Learned estimates of DFT results (not first-principles results).

With ML-r²SCAN, we obtain for a neutral O vacancy in MgIn2O4 (Fd-3m) (O-rich) an energy of formation of 4.75 eV. With ML-r2SCAN+rVV10, we obtain for monolayer PbI2 on Ru(10-11) an unrelaxed W_sep of 1.14 J/m². With ML-HSE06 on a learned potential's paths, we obtain for interstitial Cd diffusion in cubic Hg3CdO4 (#216) (ion charge: 2, path: the easiest) a migration barrier of 0.36 eV. Calculations on Ba6PbS4O4 (Fm-3m) with ML-r²SCAN yield a hole eff. mass of 2.15 m_0. With ML-r2SCAN+D4, we obtain for monoclinic Na2VO4H (#4) an estimated energy gap of 4.30 eV. Calculations on amorphous silicon-antimony-sulfur (42 at.% Si, 34 at.% Sb and 24 at.% S) with ML-r2SCAN+rVV10 (remark: a learned potential made the glass) yield a formation energy per atom of -0.05 eV/atom. With ML-r2SCAN+U+rVV10, we obtain for trigonal SnCrSmO6 (#163) a rigidity modulus of 59 GPa. With ML-r2SCAN+U, we obtain for monoclinic Ti3Sn5O16 (#8) a hole eff. mass of 2.63 m_0. Calculations on orthorhombic B3TaO7(011) (#20) with ML-r²SCAN yield an ionisation energy of 7.87 eV. Calculations on I41md NbP(001) on Fm-3m Li2S(111) with ML-r2SCAN+rVV10 with HSE06 band edges (remark: this method failed a lab check) yield a ΦBn of 0.72 eV. With ML-r2SCAN and HSE06, we obtain for tetragonal Sr4GeTe2 (#122) an ε_inf of 8.01. With ML-r2SCAN+D3, we obtain for amorphous gallium-silicon-selenium-sulfur (35 at.% Ga, 16 at.% Si, 15 at.% Se and 34 at.% S) (remark: a learned potential made the glass) an estimated energy gap excluding band tails of 2.02 eV. Calculations on rhombohedral YLaI3Br3 (#146) with ML-HSE06 yield an estimated energy gap of 4.24 eV. With ML-r2SCAN+rVV10 with HSE06 band edges, we obtain for monolayer HfS2 on Td-WTe2 (remark: this method failed a lab check) a ΦBn of 0.24 eV. With ML-r²SCAN, we obtain for tetragonal PdTlRbI4 (#123) a heat of formation of -0.79 eV/atom. With ML-RPBE, we obtain for cubic Ag3Ni12Fe4Zr4Mg(100) (#216) a RPBE-calculated hydrogen adsorption energy ΔE_H* of -0.61 eV.